Rough figures, taken from calculations and perturbed at random

m-hafnium(IV) oxide, C-Nb pair (CO–NbHf) by approximate hybrid DFT (HSE06) (remark: C_O–Nb_Hf(+5) may not be converged) -> binding energy of the complex for C<sub>O</sub> (q = +4) + Nb<sub>Hf</sub> (q = +1) ⇌ (C<sub>O</sub>–Nb<sub>Hf</sub>) (q = +5) (positive means attraction) -0.6 eV